Approximate values from a learned model for materials that may not exist (not simulated directly)

Rh2RuTi (space group P4/mmm) / ML-r2SCAN meta-GGA / predicted energy band gap: 0.00 eV
P0.56Zn0.44O1.84 glass / ML-r2SCAN meta-GGA (remark: a learned potential made the glass) / total dielectric constant (electronic + ionic): 6.89
C6H2Ag2N2O4 (space group Pnma) / ML-r2SCAN+rVV10 / hole effective mass: 3.8 m_e
Si0.52Ta0.25Sr0.23O1.895 glass / ML-r2SCAN meta-GGA (remark: a learned potential made the glass) / predicted Eg (with band tails): 4.03 eV
silicon magnesium oxynitride glass (Mg/(Si+Mg) = 0.03, N/(N+O) = 0.23) / ML-r2SCAN meta-GGA (remark: a learned potential made the glass) / energy of formation: -2.39 eV atom⁻¹
Sn2(C2O4)(SeO3)2·4H2O (space group P-1) / ML-r2SCAN+rVV10 / hole effective mass: 4.3 m_e
amorphous HfO2 with a crystalline Mo3Pd metal gate / ML-r2SCAN meta-GGA (remark: a learned potential made the glass; this method failed a lab check) / EWF: 4.10 eV
GaZn3Hf2 (space group P4132) / ML-r2SCAN meta-GGA / B0: 126 GPa
BeNiTi2 (space group Fddd) / ML-r2SCAN meta-GGA / G: 48.8 GPa
trigonal SiO2(01-11) with a tetragonal Cu2CdGeTe4(001) overlayer, coincidence cell 2 / ML-r2SCAN+rVV10 with HSE06 band edges / VBO (Cu2CdGeTe4 relative to SiO2): 4.16 eV
Fe64VSi63 (space group Pm-3m) / ML-r2SCAN meta-GGA / intrinsic resistivity at 300 K: 22.1 μΩ cm
ZrHPO4F2 (space group R3) / ML-HSE06 hybrid DFT / ion-clamped dielectric constant: 2.42
IrMnBa2O6 (space group Fm-3m) / ML-r2SCAN+U (remark: without LO-TO splitting) / top zone-centre optical mode: 698 cm-1
Tl(0001)–fluorite-type CaF2(111) interface / ML-r2SCAN+rVV10 (remark: this method failed a lab check) / work of interfacial separation per unit area: 0.28 J m⁻²
C14H13N3O8 (space group P-1) / ML-r2SCAN+rVV10 / predicted energy band gap: 2.38 eV
ordered Ga2W2Se5.5S1.5 (11-26) surface (space group R3), from the bulk band edges / ML-r2SCAN meta-GGA / ionization potential (IP): 5.42 eV